Compound	Space group	Case	Functional	Remark	Result
ordered In₀.₁₂₅Ga₀.₈₇₅As	F-43m, #216	interstitial calcium atom	an ML model of the study of a defect (r2SCAN, against HSE06's band edges)	further charges may be stable	mid-gap defect formation energy in the most favourable chemical-potential limit 2.49 eV
Y₂Se₃	Fddd, #70	nickel-for-yttrium substitution, at the chemical potential limit most favorable to the defect	ML-r2SCAN+rVV10 with HSE06 band edges	further charges may be stable	defect formation energy E^f for a mid-gap Fermi level 1.48 eV
Cu₂Si₂As₂SeS	Pm, #6	interstitial hydrogen atom	an ML model of the study of a defect (r2SCAN, against HSE06's band edges)	further charges may be stable	mid-gap defect formation energy in the most favourable chemical-potential limit 1.58 eV
VO(PO4)	P4/n	Cl on O's site, in the growth that favours it most	ML-r2SCAN+rVV10 with HSE06 band edges	further charges may be stable	defect formation energy E^f for a mid-gap Fermi level 1.00 eV
MgZn₂Se₂Te	Cmc2₁, #36	copper-for-magnesium substitution, at the chemical potential limit most favorable to the defect	ML-r2SCAN+rVV10 with HSE06 band edges	further charges may be stable	defect formation energy E^f for a mid-gap Fermi level 0.18 eV
Bi₇Ta₃O₁₈	P1, #1	interstitial fluorine atom	an ML model of the study of a defect (r2SCAN, against HSE06's band edges)	further charges may be stable	mid-gap defect formation energy in the most favourable chemical-potential limit 0.18 eV
ZnAs₂	P2₁/c, #14	carbon-for-arsenic substitution, at the chemical potential limit most favorable to the defect	ML-r2SCAN with HSE06 band edges	further charges may be stable	defect formation energy E^f for a mid-gap Fermi level 2.24 eV
MgGa2O4	Imma	Si on Ga's site, in the growth that favours it most	ML-r2SCAN with HSE06 band edges	further charges may be stable	defect formation energy E^f for a mid-gap Fermi level -0.67 eV
Sb₂S₃	C2/m, #12	oxygen-for-sulfur substitution, at the chemical potential limit most favorable to the defect	ML-r2SCAN+rVV10 with HSE06 band edges	further charges may be stable	defect formation energy E^f for a mid-gap Fermi level 0.49 eV
Mg4HgS5	I4/m	N on S's site	an ML model of the study of a defect (r2SCAN, against HSE06's band edges)	further charges may be stable	mid-gap defect formation energy in the most favourable chemical-potential limit 3.33 eV
WSeS	P6₃mc, #186	holmium-for-tungsten substitution, at the chemical potential limit most favorable to the defect	ML-r2SCAN+rVV10 with HSE06 band edges	further charges may be stable	defect formation energy E^f for a mid-gap Fermi level 3.40 eV
orthorhombic Bi₂SiO₅	Cmc2₁, #36	bismuth-on-silicon antisite, at the chemical potential limit most favorable to the defect	ML-r2SCAN with HSE06 band edges	further charges may be stable	defect formation energy E^f for a mid-gap Fermi level 1.23 eV
Cs₂HgCl₄	P2₁2₁2, #18	cesium vacancy, at the chemical potential limit most favorable to the defect	ML-r2SCAN+rVV10 with HSE06 band edges	further charges may be stable	defect formation energy E^f for a mid-gap Fermi level 0.82 eV
BP	F-43m, #216	tin-for-phosphorus substitution, at the chemical potential limit most favorable to the defect	ML-r2SCAN with HSE06 band edges	further charges may be stable	defect formation energy E^f for a mid-gap Fermi level 2.99 eV
ordered Sc₀.₅Ga₀.₅N	Pmc2₁, #26	nitrogen vacancy, at the chemical potential limit most favorable to the defect	ML-r2SCAN with HSE06 band edges	further charges may be stable	defect formation energy E^f for a mid-gap Fermi level 1.20 eV
Mg₃O₂Se	P6₃/mcm, #193	oxygen vacancy, at the chemical potential limit most favorable to the defect	ML-r2SCAN with HSE06 band edges	further charges may be stable	defect formation energy E^f for a mid-gap Fermi level 0.89 eV